Q: What does ML-r²SCAN with HSE06 band edges give for manganese incorporated on the tungsten sublattice (MnW) in Ba2O6SrW [C2/m] (in the growth that favours it most) (remark: further charges may be stable)?
A: The charge-state +1 formation energy (E_F at the VB maximum) is 1.0 eV.

Q: What does ML-r²SCAN with HSE06 band edges give for Sn vacancy in SnZr3O8 [I-42m] (in the growth that favours it most) (remark: further charges may be stable)?
A: The charge-state +1 formation energy (E_F at the VB maximum) is 3.6 eV.

Q: What does ML-r²SCAN+rVV10 with HSE06 band edges give for fluorine incorporated on the selenium sublattice (FSe) in Mg3SeTe2 [Cc] (in the growth that favours it most) (remark: further charges may be stable)?
A: The charge-state +1 formation energy (E_F at the VB maximum) is -0.4 eV.

Q: What does ML-r²SCAN with HSE06 band edges give for a hydrogen interstitial defect (H(i)) in AgGe2Te4Y [R3m] (in the growth that favours it most) (remark: further charges may be stable)?
A: The charge-state +1 formation energy (E_F at the VB maximum) is 1.2 eV.

Q: What does ML-r²SCAN+rVV10 with HSE06 band edges give for interstitial H in InSiSe3 [P-31m] (in the growth that favours it most) (remark: further charges may be stable)?
A: The charge-state +1 formation energy (E_F at the VB maximum) is 0.4 eV.

Q: What does ML-r²SCAN with HSE06 band edges give for a hydrogen interstitial defect (H(i)) in Ba2N2Zn [I4/mmm] (in the growth that favours it most) (remark: further charges may be stable)?
A: The charge-state +1 formation energy (E_F at the VB maximum) is -0.5 eV.

Task: estimate the ML-r²SCAN+rVV10 with HSE06 band edges result for Te on As's site in Ga2SbAs [I-42d] (in the growth that favours it most) (remark: further charges may be stable).
Answer: charge-state +1 formation energy (E_F at the VB maximum) -0.1 eV

Task: estimate the ML-r²SCAN+rVV10 with HSE06 band edges result for arsenic incorporated on the sulfur sublattice (AsS) in Ge8SSe7 [P-1] (in the growth that favours it most) (remark: further charges may be stable).
Answer: charge-state +1 formation energy (E_F at the VB maximum) 1.2 eV

Task: estimate the ML-r²SCAN+rVV10 with HSE06 band edges result for cobalt incorporated on the magnesium sublattice (CoMg) in AgInMg2Se4 [Cm] (in the growth that favours it most) (remark: further charges may be stable).
Answer: charge-state +1 formation energy (E_F at the VB maximum) 0.3 eV

Q: What does ML-r²SCAN+rVV10 with HSE06 band edges give for F on Se's site in Zn2TeSe [Cm] (in the growth that favours it most) (remark: further charges may be stable)?
A: The charge-state +1 formation energy (E_F at the VB maximum) is 0.4 eV.

Task: estimate the ML-r²SCAN with HSE06 band edges result for a hydrogen interstitial defect (H(i)) in O12Sb2Se3 [P2_1/c] (in the growth that favours it most) (remark: further charges may be stable).
Answer: charge-state +1 formation energy (E_F at the VB maximum) -1.6 eV

Task: estimate the ML-r²SCAN with HSE06 band edges result for selenium incorporated on the nitrogen sublattice (SeN) in CaN2Ti [P4/nmm] (in the growth that favours it most) (remark: further charges may be stable).
Answer: charge-state +1 formation energy (E_F at the VB maximum) 0.6 eV

Q: What does ML-r²SCAN+rVV10 with HSE06 band edges give for Al on Zn's site in RbHoZnTe3 [Cmcm] (in the growth that favours it most) (remark: further charges may be stable)?
A: The charge-state +1 formation energy (E_F at the VB maximum) is -0.8 eV.

Q: What does ML-r²SCAN with HSE06 band edges give for rhodium incorporated on the hafnium sublattice (RhHf) in F5HfRb [Cmce] (in the growth that favours it most) (remark: further charges may be stable)?
A: The charge-state +1 formation energy (E_F at the VB maximum) is -0.6 eV.

Q: What does ML-r²SCAN with HSE06 band edges give for magnesium incorporated on the strontium sublattice (MgSr) in Ca5O6Sr [C2/m] (in the growth that favours it most) (remark: further charges may be stable)?
A: The charge-state +1 formation energy (E_F at the VB maximum) is 0.1 eV.

Task: estimate the ML-r²SCAN with HSE06 band edges result for fluorine incorporated on the oxygen sublattice (FO) in strontium selenite [P2_1/m] (in the growth that favours it most) (remark: further charges may be stable).
Answer: charge-state +1 formation energy (E_F at the VB maximum) -1.1 eV

Task: estimate the ML-r²SCAN+rVV10 with HSE06 band edges result for a germanium vacancy (VGe) in Ge4O3S [P-1] (in the growth that favours it most) (remark: further charges may be stable).
Answer: charge-state +1 formation energy (E_F at the VB maximum) 2.7 eV

Q: What does ML-r²SCAN with HSE06 band edges give for antimony incorporated on the tin sublattice (SbSn) in GeMg2P4Sn [I-4] (in the growth that favours it most) (remark: further charges may be stable)?
A: The charge-state +1 formation energy (E_F at the VB maximum) is -0.1 eV.

Q: What does ML-r²SCAN+rVV10 with HSE06 band edges give for magnesium incorporated on the zinc sublattice (MgZn) in Ga4SSb4Zn [R3m] (in the growth that favours it most) (remark: further charges may be stable)?
A: The charge-state +1 formation energy (E_F at the VB maximum) is 1.1 eV.

Task: estimate the ML-r²SCAN with HSE06 band edges result for a hydrogen interstitial defect (H(i)) in tellurium(IV) oxide [P2_12_12_1] (in the growth that favours it most) (remark: further charges may be stable).
Answer: charge-state +1 formation energy (E_F at the VB maximum) -1.6 eV

Q: What does ML-r²SCAN with HSE06 band edges give for interstitial H in KNa2BO3 [Pmmn] (in the growth that favours it most) (remark: further charges may be stable)?
A: The charge-state +1 formation energy (E_F at the VB maximum) is -0.8 eV.

Task: estimate the ML-r²SCAN with HSE06 band edges result for cobalt incorporated on the copper sublattice (CoCu) in CuSe7SnTb3 [R-3] (in the growth that favours it most) (remark: further charges may be stable).
Answer: charge-state +1 formation energy (E_F at the VB maximum) -0.3 eV

Task: estimate the ML-r²SCAN with HSE06 band edges result for hydrogen incorporated on the oxygen sublattice (HO) in NiO2Sr [Cmcm] (in the growth that favours it most) (remark: further charges may be stable).
Answer: charge-state +1 formation energy (E_F at the VB maximum) 0.7 eV

Task: estimate the ML-r²SCAN with HSE06 band edges result for aluminum incorporated on the magnesium sublattice (AlMg) in As3Mg2PSi2 [C2] (in the growth that favours it most) (remark: further charges may be stable).
Answer: charge-state +1 formation energy (E_F at the VB maximum) -0.5 eV